Estimated by a model fitted to DFT

monoclinic Co<sub>2</sub>Al<sub>9</sub>(001) deposited on α-Pt<sub>2</sub>Si(100); surrogate r2SCAN+rVV10; interfacial work of separation: 3.49 J/m^2
orthorhombic Ru<sub>4</sub>Si<sub>3</sub>(001) deposited on cubic NbC(100); surrogate r2SCAN+rVV10; interfacial work of separation: 2.59 J/m^2
tetragonal Pd<sub>4</sub>Se(100) deposited on tetragonal Nb<sub>5</sub>Si<sub>3</sub>(101); surrogate r2SCAN+rVV10; interfacial work of separation: 4.57 J/m^2
δ-Ni<sub>2</sub>Si(100) deposited on orthorhombic ScGe<sub>2</sub>(021); surrogate r2SCAN+rVV10; interfacial work of separation: 3.19 J/m^2
SiO<sub>2</sub>(001) [I-42d] deposited on cubic RbBr(100); surrogate r2SCAN+rVV10; interfacial work of separation: 1.03 J/m^2
trigonal Ti<sub>6</sub>O(0001) deposited on rhombohedral YOF(0001); surrogate r2SCAN+rVV10 (remark: this method failed a lab check: work of separation); interfacial work of separation: 1.09 J/m^2
PdSi(011)–Y(0001) interface; surrogate r2SCAN+rVV10 (remark: this method has passed no lab check, and failed one on pairs that react); interfacial work of separation: 3.35 J/m^2
hexagonal WN(10-10) deposited on trigonal SrZn<sub>2</sub>As<sub>2</sub>(10-11); surrogate r2SCAN+rVV10 (remark: this method failed a lab check: work of separation); interfacial work of separation: 0.8 J/m^2
zinc-blende ZnTe(100) deposited on cubic MgSe(100); surrogate r2SCAN+rVV10; interfacial work of separation: 0.37 J/m^2
cubic NbN(100) deposited on face-centered cubic Ag(110); surrogate r2SCAN+rVV10; interfacial work of separation: 1.46 J/m^2
NaF(001)–Ir(111) interface; surrogate r2SCAN+rVV10 (remark: this method failed a lab check: a work of adhesion's change between two substrates); interfacial work of separation: 0.48 J/m^2
AlF<sub>3</sub>(10−10)–NiAl(110) interface; surrogate r2SCAN+rVV10 (remark: this method failed a lab check: a work of adhesion's change between two substrates); interfacial work of separation: 0.26 J/m^2
cubic ZrC(100) deposited on trigonal SrMg<sub>2</sub>Sb<sub>2</sub>(0001); surrogate r2SCAN+rVV10 (remark: this method failed a lab check: work of separation); interfacial work of separation: 0.99 J/m^2
rutile IrO<sub>2</sub>(110) deposited on hexagonal TaSi<sub>2</sub>(10-10); surrogate r2SCAN+rVV10; interfacial work of separation: 3.95 J/m^2
zircon-type ZrSiO<sub>4</sub>(100) deposited on orthorhombic YBO<sub>3</sub>(100); surrogate r2SCAN+rVV10; interfacial work of separation: 0.97 J/m^2
body-centered tetragonal In(110) deposited on rock-salt NdN(100); surrogate r2SCAN+rVV10 (remark: this method failed a lab check: work of separation); interfacial work of separation: 0.82 J/m^2